Values estimated by a neural network for known or invented materials (not first-principles results):

Calculations on cubic HgNa6F8 (#225) (at 300 K) with ML-r2SCAN yield a lattice thermal conductivity κL for 100 nm grains of 1.83 W/mK.
With ML-r2SCAN, we obtain for tetragonal Pd3Fe3Ga2Mn4 (#123) a cohesive energy of 3.97 eV/atom.
Calculations on rhombohedral ScAg3S3 (#161) with ML-r2SCAN+rVV10 shifted to the HSE06 gap yield a RI at 589 nm of 2.96.
With ML-r2SCAN+rVV10 and r2SCAN, we obtain for rhombohedral NaAsS2 (#166) a vibrational frequency with the highest IR intensity of 87 cm^-1.
With ML-r2SCAN, we obtain for rhombohedral Nb3AsV6O24 (#146) a F_vib(1000 K) of -220 meV atom⁻¹.
With ML-r2SCAN+rVV10 and r2SCAN, we obtain for monoclinic MgSb2Te4 (#12) a ⟨ħω_LO⟩ of 18.0 meV.
With ML-r2SCAN, we obtain for trigonal Pt6AlMg7Ho (#164) a λ × ρ0 of 16.1 ×10⁻¹⁶ Ω m².
Calculations on tetragonal Zn2La3AsP4 (#121) with ML-r2SCAN+rVV10 yield a lowest bare plasma energy over all polarisations of 0.65 eV.
With ML-r2SCAN, we obtain for PrNi9Ga4 (I4/mcm) (remark: 4f moments left out) a maximum atomic magnetic moment μ_max of 0.204 μB.
With ML-r2SCAN+U, we obtain for MgCoCr4O8 (F-43m) an ωLO,max at Γ of 692 cm^-1.
Calculations on Ca2SnF8 (C2/m) with ML-r2SCAN shifted to the HSE06 gap yield a direct absorption coefficient at 589 nm of 0.0 per μm.
Calculations on Mg2HgZn2S5 (Cm) with ML-r2SCAN yield an estimated minimum vertical gap between the valence and conduction bands of 2.10 eV.
Calculations on monoclinic C10H18 (#14) (at 300 K) with ML-r2SCAN yield a frequency ω at which the normalized cumulative κL reaches 90% of 132 cm^-1.
Calculations on orthorhombic Ga2CaSr3 (#71) with ML-r2SCAN yield an ε″ (interband, 1.5 eV) of 18.2.
Calculations on BiPO4 (Pnma) with ML-r2SCAN+U yield a hole effective mass along the c axis of 2.72 m_0.
With ML-r2SCAN, we obtain for orthorhombic Pt30InCr16V21 (#38) a volume scaling exponent of the magnetic moment of 1.84.
With ML-r2SCAN, we obtain for Ga14WNb (P4/mmm) a cohesive energy of 3.34 eV/atom.
Calculations on orthorhombic Ga4Ru2YLa (#38) with ML-r2SCAN yield a reflectance at a wavelength of 650 nm of 54.3 %.
Calculations on La2ZrZn9SnPt2 (R-3m) with ML-r2SCAN yield a localized surface plasmon resonance quality factor −ε1/ε2 at 633 nm of 0.17.
Calculations on Ni5AsPdPt3 (C2) with ML-r2SCAN yield a stiffness coefficient c33 of 290 GPa.
Calculations on triclinic FeIn3O6 (#2) with ML-r2SCAN yield a Debye temperature from the mean lattice vibrational frequency of 641 K.
Calculations on Ru12H20N4O12P4 (P-1) with ML-r2SCAN+rVV10 shifted to the HSE06 gap yield a direct absorption edge (α = 1 μm⁻¹) of 2.13 eV.
Calculations on monoclinic NbTi2HfN4 (#10) with ML-r2SCAN yield a D(EF) of 0.414 per eV per atom.
With ML-r2SCAN, we obtain for SrCrF7 (Imma) a F_vib(200 K) of 38.6 meV atom⁻¹.